* BeHgGe2P4 (I-4): ML-r2SCANh ε(0) 13.0
* Si<sub>3</sub>C<sub>4</sub>Se<sub>2</sub>F<sub>24</sub> (P-1, no. 2): ML-r²SCAN (remark: without LO-TO splitting) highest-frequency Γ mode without LO–TO splitting 1396 cm-1
* Al<sub>2</sub>Sb<sub>4</sub>Te<sub>3</sub>Ru<sub>3</sub> (P1, no. 1): ML-r²SCAN ε(0) 24.1
* (001) NbTi<sub>2</sub>O<sub>5</sub> surface (P-1, no. 2), from the bulk band edges: ML-HSE06 ionisation energy 4.35 eV
* NbC(110) with a Ta(110) overlayer: ML-r2SCAN+rVV10 (remark: this method failed a lab check) W<sub>sep</sub> 5.24 J/m²
* BaSeCNCl (P2<sub>1</sub>/m, no. 11): ML-HSE06 ε<sub>inf</sub> 3.27
* (10-10) Co surface (P6<sub>3</sub>/mmc, no. 194): ML-r²SCAN E<sub>surf</sub> 2.36 J/m²
* SnFeF<sub>4</sub> (P2<sub>1</sub>/c, no. 14): ML-HSE06 ε<sub>inf</sub> 2.92